ZrSrN2 (space group #166); ML-r²SCAN shifted to the HSE06 gap; birefringence at 589 nm 0.246
KCs2BP2 (space group #72); ML-r²SCAN+rVV10 shifted to the HSE06 gap; birefringence at 589 nm 0.63
NaAs (space group #1); ML-r²SCAN+rVV10 shifted to the HSE06 gap; birefringence at 589 nm 1.00
Eu2SnI2 (space group R-3m); ML-r²SCAN+rVV10 shifted to the HSE06 gap; birefringence at 589 nm 0.48
MgAg2GeSe4 (space group #121); ML-r²SCAN shifted to the HSE06 gap; birefringence at 589 nm 0.223
Cs2BSb2As2H3O14 (space group #14); ML-r²SCAN shifted to the HSE06 gap; birefringence at 589 nm 0.0248
MoPaBaO6 (space group #12); ML-r²SCAN shifted to the HSE06 gap; birefringence at 589 nm 0.35
Zr4H4SeS3I4 (space group Cm); ML-r²SCAN+rVV10 shifted to the HSE06 gap; birefringence at 589 nm 0.28
Cd2TiO4 (space group C2/m); ML-r²SCAN shifted to the HSE06 gap; birefringence at 589 nm 0.122
FrPO2As2H4 (space group P43212); ML-r²SCAN shifted to the HSE06 gap; birefringence at 589 nm 0.041
TiIn3O6 (space group #2); ML-r²SCAN+U shifted to the HSE06 gap; birefringence at 589 nm 0.219
Ag2TeS3 (space group Cc); ML-r²SCAN shifted to the HSE06 gap; birefringence at 589 nm 0.30